Estimated by a model fitted to DFT

formula  method  remark  work of separation [J/m²]
film of HfSi₂(010) [Cmcm] on CdSe(110) [F-43m]  surrogate r2SCAN+rVV10  this method failed a lab check: work of separation  1.51
film of ZrH₂(101) [I4/mmm] on K(100) [Im-3m]  surrogate r2SCAN+rVV10  -  0.46
film of CuAu(110) [P4/mmm] on CoGe₂(201) [Cmce]  surrogate r2SCAN+rVV10  -  2.41
Bi(0001) on a TiO2-ended SrTiO₃(001) substrate  surrogate r2SCAN+rVV10  this method failed a lab check: a work of adhesion's change between two substrates  0.41